Surrogate-model predictions

Fm-3m Ir(111) on P63/mmc NiSb(10-11) / ML-r²SCAN+rVV10 / separation work: 3.2 J m-2
cubic YbPd(110)/orthorhombic CaBr2(110) stack / ML-r²SCAN+rVV10 (remark: this method failed a lab check: work of separation) / separation work: 0.7 J m-2
cubic PaAs(100)/cubic RuAl(100) stack / ML-r²SCAN+rVV10 / separation work: 5.7 J m-2
cubic Th(100)/tetragonal Ta2Se(001) stack / ML-r²SCAN+rVV10 / separation work: 1.4 J m-2
Pnnm CuSe2(001) on Im-3m Fe(100) / ML-r²SCAN+rVV10 / separation work: 2.5 J m-2
cubic CoSi(111)/rhombohedral PtTe(0001) stack / ML-r²SCAN+rVV10 / separation work: 1.8 J m-2
cubic PdGa(100)/cubic BN(100) stack / ML-r²SCAN+rVV10 (remark: this method failed a lab check: work of separation) / separation work: 2.4 J m-2
Zr(0001) on SnO(001) (litharge structure) / ML-r²SCAN+rVV10 (remark: this method failed a lab check: a work of adhesion's change between two substrates) / ideal work of separation (W_sep): 1.5 J m-2